Predictions of a model fitted to DFT for real and hypothetical materials (not calculations)

ML-r2SCAN+rVV10 with HSE06 band edges predicts that 1L-PdS2 contacted by MoSi2(110) (remark: this method failed a lab check) has an n-type SBH of 0.7 eV.